a SrTiO3(100) (Pm-3m)/NaTmS2(10-14) (R-3m) stack, lattice match 2 was studied in ML-r2SCAN+rVV10 with HSE06 band edges (remark: 4f levels left out), where its valence band lineup (SrTiO3 measured from NaTmS2) equals -1.85 eV.
Within ML-r²SCAN, Al2O3 with a crystalline HfAuC2 metal gate (remark: a learned potential made the glass; this method failed a lab check) is found to have an effective work function (EWF) of 4.34 eV.
The neutral V_Ti defect in Na2Ti4O9 in P-1 (in the titanium-rich limit) was studied in ML-r²SCAN, where its ΔE_f equals 12.91 eV.
Within ML-HSE, ScFeO3 in Pnma is found to have an ε_∞ of 5.29.
Co on Hf's site in HfV2O7 in Pa-3 (in the growth that favours it most) was studied in ML-r2SCAN with HSE06 band edges (remark: further charges may be stable), where its ΔH_f (E_F = E_VBM + E_g/2) equals 2.22 eV.
The V_Bi defect in Bi2Se3 in Pnma (defect formation energy minimized over growth conditions) was studied in ML-r2SCAN+rVV10 with HSE06 band edges (remark: further charges may be stable), where its ΔH_f (E_F = E_VBM + E_g/2) equals 1.02 eV.
Within ML-HSE06 + spin-orbit coupling, In0.25Al0.6875Ga0.0625As/GaAs0.8125P0.1875 on AlP(001) (remark: this method failed a lab check) is found to have a conduction band lineup (GaAs0.8125P0.1875 measured from In0.25Al0.6875Ga0.0625As) of 0.39 eV.
Within ML-r2SCAN+rVV10, Sr3GeTe4 in Pmn21 (evaluated at temperature T = 300 K) is found to have a phonon thermal conductivity of the isotopically pure crystal of 1.09 W m⁻¹ K⁻¹.
Within ML-r²SCAN, the interchange of one Zn atom and one Pd atom in Ca2Pd2Zn in C2/c (charge: 0) is found to have a swap energy ΔE_swap for two nearby atoms of 0.72 eV.
Within ML-r2SCAN with hybrid band edges, a BaO gate dielectric on GaSb (remark: a learned potential made the glass; this method failed a lab check) is found to have an electron injection barrier of 1.24 eV.
Within an ML model of a dielectric-dependent hybrid + spin-orbit coupling, the interface of PbTiO3 with PbSnO3, strained to NdGaO3 (001) (remark: this method failed a lab check) is found to have a conduction band lineup (PbSnO3 measured from PbTiO3) of 0.26 eV.
Within ML-r²SCAN, Tb6Ni2Hg in Immm (remark: 4f levels left out) is found to have a predicted bandgap energy of 0.00 eV.
a-AsNH (atomic ratio As:N:H = 58:36:6, ρ = 2.048 g/cm³) was studied in ML-r²SCAN (remark: a learned potential made the glass), where its DC dielectric constant equals 12.2.
SrAc2VSn7H2 in P2/m was studied in ML-r²SCAN, where its formation energy per atom equals -0.50 eV per atom.
In12Bi4TeSe4S3O16 in P-3m1 was studied in ML-r²SCAN, where its shear modulus μ equals 29.2 GPa.
the interface of Ge with Ge0.1875Si0.8125, strained to Si0.03125Ge0.96875 (001) was studied in ML-HSE06 + spin-orbit coupling (remark: this method failed a lab check), where its valence band lineup (Ge measured from Si0.8125Ge0.1875) equals 0.44 eV.
Within ML-r²SCAN, a neutral Ta vacancy in Ta5Si3 in P63/mcm (Ta-rich) is found to have a ΔE_f of 1.48 eV.
BaIn3Co6Ir2Pd10(111) in Fmmm was studied in ML-r²SCAN, where its electron work function equals 3.82 eV.
Within ML-r2SCAN+rVV10, amorphous Hf85Ba15 oxide (remark: a learned potential made the glass) is found to have a density ρ of 8.65 g/cc.
Within ML-r²SCAN, KIn3Ta3WO12(10-14) in R-3m is found to have an electron work function of 3.73 eV.
Within ML-r2SCAN+rVV10, the PtTe–1L-MoSe2 interface is found to have an ideal work of separation (unrelaxed) of 0.33 J/m².
AgGaOF2 in P21/c was studied in ML-r²SCAN, where its hole mass equals 7.4 m0.
Nb3AlGa3PF32 in Fmm2 was studied in ML-HSE, where its predicted bandgap energy equals 6.34 eV.
The neutral V_Y defect in Y3Cu2Al7 in R-3m (in the yttrium-rich limit) was studied in ML-r²SCAN, where its ΔE_f equals 3.14 eV.